Neural-network predictions for materials that may not exist (not first-principles results).

[ML-hybrid DFT (HSE06)] amorphous Si-Al-O-N (cation ratio Si:Al = 71:29, N/(N+O) = 0.33) (remark: a learned potential made the glass): predicted bandgap with tail states = 4.7 eV
[ML-DFT (r2SCAN)] PtAgGe [P213, #198]: electron-phonon resistivity at 300 K = 34 μΩ cm
[ML-r2SCAN+U] MnSr3Ge2O8 [P-3m1, #164]: electron effective mass m* = 0.4 m₀
[ML-r2SCAN+U] Rh2Mn2ZnO8 [Imm2, #44]: bulk modulus K = 165 GPa
[ML-DFT (r2SCAN)] Tc in Co at 750 K: grain boundary segregation free energy = -0.2 eV
[ML-hybrid DFT (HSE06)] InAg2BSe4 [I-4, #82], silver-site vacancy (remark: further charges may be stable): acceptor ionization energy (0/−) = 0.0 eV
[ML-r2SCAN+U] MoV2O8 [Cm, #8]: E_form = -2.1 eV per atom
[ML-DFT (r2SCAN)] SnSr3Br2 [Immm, #71], (001) surface: surface energy σ = 0.3 J/m2
[ML-r2SCAN+rVV10 with HSE06 band edges] face-centered cubic platinum(100)/orthorhombic sodium tetrafluoroaluminate (010) (remark: this method failed a lab check): n-type SBH = 4.4 eV
[ML-r2SCAN+rVV10] amorphous Ta34P6Ti50Se10 (remark: a learned potential made the glass): Young's modulus of elasticity = 121 GPa
[ML-DFT (r2SCAN)] Ga3Pd7 [C2/m, #12], (010) surface: work function = 4.6 eV
[ML-evGW0] InCuGeS4 [I-4, #82]: predicted bandgap = 2.3 eV
[ML-DFT (r2SCAN)] GaSiTc2W16 [P4/nmm, #129]: bulk modulus K = 306 GPa
[ML-r2SCAN+rVV10] GdHS2 [P63/mmc, #194]: modulus of rigidity = 15 GPa
[ML-HSE06 + spin-orbit coupling] InAs/In0.625Ga0.375As0.625Sb0.375 on In0.875Al0.125As(001) (remark: this method failed a lab check): electron barrier from InAs into In0.625Ga0.375As0.625Sb0.375 = 0.2 eV
[ML-hybrid DFT (HSE06)] GdBrCl [Pm, #6]: predicted bandgap = 1.0 eV
[ML-DFT (r2SCAN)] VLuYGe2 [P4/mmm, #123], (001) surface: work function = 3.0 eV
[ML-DFT (r2SCAN)] GaBa2SbO6 [P-1, #2] (remark: without LO-TO splitting): highest-frequency Γ mode without LO–TO splitting = 745 1/cm
[ML-DFT (r2SCAN)] Ga13O20 [C2/m, #12]: modulus of rigidity = 71 GPa
[ML-DFT (r2SCAN)] MoSe3O9 [Cc]: effective mass of holes = 7 m₀
[ML-DFT (r2SCAN)] CsK4GaO4 [Pbca]: predicted bandgap = 3.0 eV
[ML-hybrid DFT (HSE06)] InSc2Na3Se6 [C2/m, #12], antisite scandium on the sodium sublattice (remark: further charges may be stable): trap level Et − Ev (+/0) = 1.9 eV
[ML-hybrid DFT (HSE06)] TlHg5K9Te5 [I23, #197]: predicted bandgap = 1.9 eV
[ML-r2SCAN+rVV10 with HSE06 band edges] tetragonal tungsten monoboride (001)/triclinic In4Sn3O12(01-1) (remark: this method failed a lab check): n-type SBH = -0.3 eV
[ML-DFT (r2SCAN)] Al3V [P63/mmc, #194]: modulus of rigidity = 90 GPa
[ML-hybrid DFT (HSE06)] Zr2Cs2Se5 [Cmc21, #36]: predicted bandgap = 1.6 eV
[ML-r2SCAN with HSE06's shift] amorphous Ca43Hf29Ta28 oxide (remark: a learned potential made the glass; this method failed a lab check): predicted Eg (Tauc) = 5.2 eV
[ML-DFT (r2SCAN)] AgFeP [Pnma, #62]: bulk modulus K = 104 GPa
[ML-DFT (r2SCAN)] VHoB4 [Pbam, #55]: average linear thermal expansion coefficient at 300 K = 6 ppm/°C
[ML-r2SCAN with HSE06 band edges] TiNi2Ga on 4H-SiC(000-1) (remark: this method failed a lab check): n-type SBH = 1.2 eV
[ML-DFT (r2SCAN)] BiNi2Nd5 [I4/mcm, #140], (105) surface: surface energy σ = 0.9 J/m2
[ML-r2SCAN+rVV10] amorphous BaGeOx (Ba:Ge = 52:48) (remark: a learned potential made the glass): density (d) = 5.0 g/cm³